Estimated by a model fitted to DFT

Crystal  Symmetry  Case  Functional  Result
theta-Al₂O₃  -  selenium dopant on an oxygen site paired with an interstitial nickel atom (Se_O–Niᵢ)  ML-HSE06  binding energy for Se_O⁰ + Niᵢ⁰ -> (Se_O–Niᵢ)⁰ (isolated defects minus complex) 0.47 eV
baddeleyite-type HfO₂  -  hafnium vacancy paired with an interstitial chromium atom (V_Hf–Crᵢ)  ML-estimated HSE06  binding energy for V_Hf⁻⁴ + Crᵢ⁺² -> (V_Hf–Crᵢ)⁻² (isolated defects minus complex) 4.64 eV
4H-SiC  P6₃mc  boron dopant on a silicon site paired with an interstitial nitrogen atom (B_Si–Nᵢ)  surrogate HSE06  binding energy for B_Si⁻¹ + Nᵢ⁺¹ -> (B_Si–Nᵢ)⁰ (isolated defects minus complex) 2.27 eV
baddeleyite (ZrO₂)  -  gallium dopant on an oxygen site paired with a zirconium vacancy (GaO–VZr)  ML-estimated HSE06  binding energy for Ga_O⁺³ + V_Zr⁻⁴ -> (Ga_O–V_Zr)⁻¹ (isolated defects minus complex) 5.49 eV